# Learned estimates of DFT results for real and hypothetical materials

Calculations on F-43m BN(110)/Imma Zn2SnO4(100) [spinel (110)] with ML-r²SCAN+rVV10 (remark: this method failed a lab check) yield a work of separation (WoS) of 1.44 J/m2. With ML-r²SCAN+rVV10, we obtain for P63/mmc PtSb(10-10)/P21/c Mg3P2O8(011) (remark: this method failed a lab check) a work of separation (WoS) of 0.32 J/m2. With ML-r²SCAN+rVV10, we obtain for Fm-3m ScAs(100)/I4/mmm Na4OI2(001) (remark: this method failed a lab check) a work of separation (WoS) of 0.34 J/m2. With ML-r²SCAN+rVV10, we obtain for R-3 ZnTiO3(0001)/Pnma SrCaSi(001) (remark: this method failed a lab check) a work of separation (WoS) of 1.93 J/m2. With ML-r²SCAN+rVV10, we obtain for P-31m PbSb2O6(10-12) on Cmce Ga(111) (remark: this method failed a lab check) a work of separation (WoS) of 1.51 J/m2. With ML-r²SCAN+rVV10, we obtain for Fm-3m CaS(100)/P-3m1 Ag2F(01-11) (remark: this method failed a lab check) a work of separation (WoS) of 1.05 J/m2. Calculations on Fm-3m Pb(100) on Pna21 CdP2(100) with ML-r²SCAN+rVV10 (remark: this method failed a lab check) yield a work of separation (WoS) of 0.64 J/m2. With ML-r²SCAN+rVV10, we obtain for P6/mmm La10Si8O3(10-10) on Pnnm FeP2(001) (remark: this method failed a lab check) a work of separation (WoS) of 2.64 J/m2. With ML-r²SCAN+rVV10, we obtain for Fm-3m NaF(100)/I-42d AgAlSe2(101) (remark: this method failed a lab check) a work of separation (WoS) of 0.40 J/m2. Calculations on P42/mnm GeO2(100) on I-42m Cu2CdSnTe4(001) with ML-r²SCAN+rVV10 (remark: this method failed a lab check) yield a work of separation (WoS) of 0.33 J/m2. With ML-r²SCAN+rVV10, we obtain for Pnma PdSi(011) on P4/nmm SnO(001) (remark: this method failed a lab check) a work of separation (WoS) of 0.78 J/m2. Calculations on C2/m CoGe(001) on Cmc21 K2S3(100) with ML-r²SCAN+rVV10 (remark: this method failed a lab check) yield a work of separation (WoS) of 1.79 J/m2.